# Approximate values from a learned model for known or invented materials (not first-principles results)

Q: What does ML-r2SCAN+rVV10 give for amorphous Ga49Nb32W19 oxide (remark: a learned potential made the glass)?
A: The density is 4.83 g/cm3.

Task: estimate the ML-r2SCAN+rVV10 result for NpBr₅ [I4₁/amd, #141].
Answer: effective mass of electrons 7.5 m₀

Task: estimate the ML-r2SCAN with hybrid band edges result for an a-TiO₂/AlGaAs₂ gate stack (remark: a learned potential made the glass; this method failed a lab check).
Answer: ΔEc (barrier for electrons) -0.16 eV

Q: What does ML-r2SCAN+rVV10 give for CdBe2Se3 [Cmc21]?
A: The shear modulus μ is 36.3 GPa.

Task: estimate the ML-r2SCAN and r2SCAN+rVV10 result for Ca₄BiBr₅ [C2/m, #12].
Answer: high-frequency dielectric constant ε∞ 4.12

Q: What does ML-DFT (r2SCAN) give for La₂RhAu [P2₁/m, #11]?
A: The shear modulus μ is 17.7 GPa.

Task: estimate the ML-r2SCAN+rVV10 with HSE06 band edges result for Fm-3m KF(100) on P4/nmm AcOCl(001).
Answer: ΔEv (KF relative to AcOCl) -0.98 eV

Q: What does ML-DFT (r2SCAN) give for a (100)-oriented surface of IrCuGa₃ [C2/m, #12]?
A: The work function Φ is 4.48 eV.